# Neural-network predictions for possibly hypothetical materials

ML-r²SCAN gives Na3AgO2 (space group P42/mnm) a high-frequency relative permittivity of 3.32. ML-HSE gives orthorhombic Ca₂O₄Ru (space group Cmmm, No. 65) a high-frequency relative permittivity of 4.05. ML-r2SCAN and HSE06 predicts that monoclinic GdKO₂ (space group P2₁/m, No. 11) has a high-frequency relative permittivity of 3.33. ML-HSE predicts that hexagonal Ga₂IrPbSbTe₈ (space group P6₃, No. 173) has a high-frequency relative permittivity of 14.2. ML-r²SCAN gives monoclinic Ga₇Ge₄Mg₄N₁₅ (space group C2/c, No. 15) an ε_∞ (r2SCAN) of 5.13. ML-r²SCAN predicts that trigonal CaF₆LaNa (space group P3, No. 143) has a high-frequency relative permittivity of 2.37. ML-r²SCAN gives orthorhombic O₁₆Sn₇Ti (space group Immm, No. 71) a high-frequency relative permittivity of 4.32. ML-HSE gives ZrS3O8 (space group C2) a high-frequency relative permittivity of 2.94.